Calculated results with some random noise added

crystal & space group & case & method & remark & result \\
\hline
wurtzite AlN & P63mc & Li on Al's site next to S on N's site & approximate HSE06 & - & (+/0) level relative to the valence band maximum 0.76 eV \\
ZrO2 & P21/c & Pt migration by the interstitial mechanism, monoclinic, charge 0 & approximate r2SCAN & The lowest form's or the saddle's largest moves, in the smaller cell and then in HSE06, add up to over 0.8 Å, so HSE06's value is less sure & barrier to migration along the (1 0 0) plane 2.21 eV \\